# Predictions of a model fitted to DFT for real and hypothetical materials (not calculations)

Crystal & Space group & System & Method & Result \\
\hline
CaGa4S7 & C2/c, no. 15 & calcium vacancy migration, ion charge: 2, path: the easiest & ML-HSE06 on a learned potential's paths & migration barrier 1.8 eV \\
C12H12Br4O8Ca & P-1, no. 2 & - & ML-r2SCAN and r2SCAN+rVV10 & static dielectric constant ε_0 4.7 \\